CaB4O7 (Pmn21), interstitial Cu, in the growth that favours it most
functional: ML-r2SCAN with HSE06 band edges
remark: further charges may be stable
defect formation energy with E_F halfway between the VBM and CBM: 5.13 eV

monoclinic Ga3AlN4 (Pm, no. 6), Mg at the Al position (MgAl)
functional: an ML model of the study of a defect (r2SCAN, against HSE06's band edges, with one trapped carrier's self-interaction removed)
remark: further charges may be stable
defect formation energy at mid-gap under the most favorable growth conditions: 0.70 eV

monoclinic K3Ca2TaO6 (Cm, no. 8), Cl at the O position (ClO), in the growth environment that most promotes this defect
functional: ML-r2SCAN with HSE06 band edges
remark: further charges may be stable
defect formation energy with E_F halfway between the VBM and CBM: 1.25 eV

tetragonal Ag2InAlTe4 (I-4, no. 82), Mg at the In position (MgIn), in the growth environment that most promotes this defect
functional: ML-r2SCAN+rVV10 with HSE06 band edges
remark: further charges may be stable
defect formation energy with E_F halfway between the VBM and CBM: 0.10 eV

gittinsite (CaZrSi2O7), La at the Ca position (LaCa), in the growth environment that most promotes this defect
functional: ML-r2SCAN with HSE06 band edges
remark: further charges may be stable
defect formation energy with E_F halfway between the VBM and CBM: -0.73 eV

orthorhombic K2NaGaO3 (Cmme, no. 67), vacancy on the O sublattice (VO), in the growth environment that most promotes this defect
functional: ML-r2SCAN with HSE06 band edges
remark: further charges may be stable
defect formation energy with E_F halfway between the VBM and CBM: 0.59 eV

orthorhombic CaKF₃ (Pnma, no. 62), thulium on the potassium site, at the allowed chemical potentials that minimize its formation energy
functional: ML-r2SCAN with HSE06 band edges
remark: further charges may be stable
defect formation energy with E_F halfway between the VBM and CBM: -2.01 eV

cubic TaRuAs (F-43m, no. 216), C at the As position (CAs), in the growth environment that most promotes this defect
functional: ML-r2SCAN with HSE06 band edges
remark: further charges may be stable
defect formation energy with E_F halfway between the VBM and CBM: 5.51 eV

ZrSiO4 (I41/amd), interstitial F
functional: an ML model of the study of a defect (r2SCAN, against HSE06's band edges, with one trapped carrier's self-interaction removed)
remark: further charges may be stable
defect formation energy at mid-gap under the most favorable growth conditions: 2.47 eV

monoclinic Mg9VSn2S12 (Pm, no. 6), Li at the Mg position (Li_Mg)
functional: an ML model of the study of a defect (r2SCAN+rVV10, against HSE06's band edges)
remark: further charges may be stable
defect formation energy at mid-gap under the most favorable growth conditions: -0.27 eV

tetragonal MgCdTe2 (P-4m2, no. 115), antisite Te on the Cd sublattice (TeCd), in the growth environment that most promotes this defect
functional: ML-r2SCAN+rVV10 with HSE06 band edges
remark: further charges may be stable
defect formation energy with E_F halfway between the VBM and CBM: 1.62 eV

rhombohedral Sn4TeSe3 (R3m, no. 160), B interstitial (B_i)
functional: an ML model of the study of a defect (r2SCAN+rVV10, against HSE06's band edges)
remark: further charges may be stable
defect formation energy at mid-gap under the most favorable growth conditions: 2.69 eV

NaMgBe9P7 (I-42d), Be vacancy, in the growth that favours it most
functional: ML-r2SCAN+rVV10 with HSE06 band edges
remark: further charges may be stable
defect formation energy with E_F halfway between the VBM and CBM: 0.62 eV

monoclinic PrTaO4 (C2/c, no. 15), antisite Ta on the Pr sublattice (TaPr), in the growth environment that most promotes this defect
functional: ML-r2SCAN with HSE06 band edges
remark: further charges may be stable
defect formation energy with E_F halfway between the VBM and CBM: -0.33 eV

wurtzite-derived Mg2PN3, As interstitial (As_i), in the growth environment that most promotes this defect
functional: ML-r2SCAN with HSE06 band edges
remark: further charges may be stable
defect formation energy with E_F halfway between the VBM and CBM: 7.39 eV

monoclinic Be2Si2AsP3 (C2, no. 5), O at the P position (OP), in the growth environment that most promotes this defect
functional: ML-r2SCAN with HSE06 band edges
remark: further charges may be stable
defect formation energy with E_F halfway between the VBM and CBM: 2.96 eV

SiAs4Se8 (P-4), Se on As's site, in the growth that favours it most
functional: ML-r2SCAN with HSE06 band edges
remark: further charges may be stable
defect formation energy with E_F halfway between the VBM and CBM: 0.94 eV

cubic In4GeS4 (Pa-3, no. 205), Na at the In position (NaIn)
functional: an ML model of the study of a defect (r2SCAN, against HSE06's band edges, with one trapped carrier's self-interaction removed)
remark: further charges may be stable
defect formation energy at mid-gap under the most favorable growth conditions: 2.53 eV

orthorhombic Ag2CdGeS4 (Pmn21, no. 31), Ca at the Ag position (CaAg), in the growth environment that most promotes this defect
functional: ML-r2SCAN with HSE06 band edges
remark: further charges may be stable
defect formation energy with E_F halfway between the VBM and CBM: 0.82 eV

tetragonal MgGa2O4 (P4122, no. 91), H interstitial (H_i)
functional: an ML model of the study of a defect (r2SCAN, against HSE06's band edges)
remark: further charges may be stable
defect formation energy at mid-gap under the most favorable growth conditions: 0.70 eV

monoclinic Y2Si2O7 (P21/m, no. 11), Al at the Si position (AlSi), in the growth environment that most promotes this defect
functional: ML-r2SCAN with HSE06 band edges
remark: further charges may be stable
defect formation energy with E_F halfway between the VBM and CBM: -0.02 eV

monoclinic CuZn2TeO6 (P21/c, no. 14), Mg at the Cu position (MgCu)
functional: an ML model of the study of a defect (r2SCAN, against HSE06's band edges)
remark: further charges may be stable
defect formation energy at mid-gap under the most favorable growth conditions: 1.01 eV

cubic Na2Se (Fm-3m, no. 225), Li interstitial (Li_i), in the growth environment that most promotes this defect
functional: ML-r2SCAN+rVV10 with HSE06 band edges
remark: further charges may be stable
defect formation energy with E_F halfway between the VBM and CBM: -0.49 eV

rhombohedral MgGaAsSe (R3m, no. 160), antisite Mg on the Ga sublattice (MgGa), in the growth environment that most promotes this defect
functional: ML-r2SCAN+rVV10 with HSE06 band edges
remark: further charges may be stable
defect formation energy with E_F halfway between the VBM and CBM: 0.62 eV